Surrogate-model predictions

With ML-estimated r2SCAN+rVV10, we obtain for tetragonal CoPt(001) deposited on hexagonal NbSi2(10-11) a work of separation per unit area of 4.43 J/m^2.
Calculations on tetragonal HfO2(100) deposited on rhombohedral CaSnF6(11-20) with ML-estimated r2SCAN+rVV10 yield a work of separation per unit area of 1.09 J/m^2.
Calculations on orthorhombic ZrGe2(010) deposited on rhombohedral BiFeO3(11-20) with ML-estimated r2SCAN+rVV10 (remark: this method failed a lab check: work of separation) yield a work of separation per unit area of 2.75 J/m^2.
With ML-estimated r2SCAN+rVV10, we obtain for rhombohedral PtTe(0001) deposited on rhombohedral Pt3Te4(0001) a work of separation per unit area of 0.69 J/m^2.
With ML-estimated r2SCAN+rVV10, we obtain for cubic SnF3(111) deposited on tetragonal CsAgO(100) a work of separation per unit area of 1.1 J/m^2.
Calculations on L10 NbIr(101) deposited on NaCl-type ThGe(100) with ML-estimated r2SCAN+rVV10 yield a work of separation per unit area of 2.99 J/m^2.
With ML-estimated r2SCAN+rVV10, we obtain for Fd-3m LaPt2(110) on Pnma TiB(101) a work of separation per unit area of 3.7 J/m^2.
Calculations on pyrite-type PtAs2(100) deposited on cubic SnF3(100) with ML-estimated r2SCAN+rVV10 yield a work of separation per unit area of 0.5 J/m^2.
With ML-estimated r2SCAN+rVV10, we obtain for C15 ScNi2(111) deposited on bcc Na(110) a work of separation per unit area of 1.43 J/m^2.
Calculations on cubic ScAl3(110) deposited on cubic Pd3Sn(111) with ML-estimated r2SCAN+rVV10 yield a work of separation per unit area of 2.9 J/m^2.
With ML-estimated r2SCAN+rVV10, we obtain for orthorhombic NiGe(101) deposited on rhombohedral RbPrSe2(0001) (remark: this method failed a lab check: work of separation) a work of separation per unit area of 0.48 J/m^2.
With ML-estimated r2SCAN+rVV10, we obtain for hexagonal Re(10-11) deposited on orthorhombic Pd7Se4(010) a work of separation per unit area of 3.64 J/m^2.